Surrogate-model predictions

Crystal	Theory	Interface separation energy [J m-2]
P6222 NbSi2(10-10) on P213 PdGa(100)	ML-estimated r2SCAN+rVV10	2.9